# Surrogate-model predictions for known or invented materials

ML-r2SCAN shifted to the HSE06 gap predicts that silver hexafluoroantimonate (Fm$\bar{3}$m) has a Abbe number of 34.7.
ML-r2SCAN+rVV10 shifted to the HSE06 gap predicts that Rb$_{2}$KI$_{3}$ (rubidium potassium iodide) (Immm) has an onset of direct absorption at 10 per μm of 5.67 eV.
ML-r²SCAN gives CrZrAu$_{2}$Zn$_{2}$ intermetallic (P$\bar{3}$m1) a lowest plasmon of 13.1 eV.
ML-r2SCAN+rVV10 gives the SrO(100)/MgGeP$_{2}$(001) interface a shortest distance across of 1.79 Å.